Surrogate-model predictions

Within ML-r2SCAN+rVV10, B6P (0001) with a CaMg2N2 (0001) overlayer is found to have a work of separation (WoS) of 1.95 J/m².

Within ML-r2SCAN+rVV10, HfSi (001) with a LaPt2 (110) overlayer is found to have a work of separation (WoS) of 2.98 J/m².

Within ML-r2SCAN+rVV10, CrSb (0001) with a Cr (110) overlayer is found to have a work of separation (WoS) of 3.08 J/m².

Within ML-r2SCAN+rVV10, Ir (110) with a CuAu3 (110) overlayer is found to have a work of separation (WoS) of 4.44 J/m².